Rough figures, taken from calculations and perturbed at random.

The entry for the Si/Si0.75Ge0.25(001) heterostructure with Bi replacing an interfacial Ge or Si atom (1.66 × 10¹⁴ atoms per square centimeter) (remark: the alloy is an ordered stand-in) records the approximate DFT-HSE06 E(solute in Si) − E(solute in Si0.75Ge0.25) as about -0.04 eV.
Modelling Si0.75Ge0.25 on (110) Si with Zn substitution for either Ge or Si at the interface (1.19 × 10¹⁴ atoms per square centimeter) (remark: the alloy is an ordered stand-in) with approximate DFT-r2SCAN, one finds that the relative solute energy in bulk Si0.75Ge0.25 (solute in bulk Si taken as zero) is -0.25 eV.
For Cd substituting for Al, Ga or In at the In0.5Al0.5P/In0.5Ga0.5P(001) interface (1.55 × 10¹⁴ atoms per square centimeter), approximate DFT-r2SCAN gives the ΔE for solute transfer (bulk In0.5Ga0.5P → bulk In0.5Al0.5P) as 0.12 eV.
Based on approximate DFT-r2SCAN, the relative solute energy in bulk Si0.75Ge0.25 (solute in bulk Si taken as zero) for Si0.75Ge0.25 on (001) Si with Bi substitution for either Ge or Si at the interface (1.69 × 10¹⁴ atoms per square centimeter) (remark: the alloy is an ordered stand-in) is estimated at 0.04 eV.
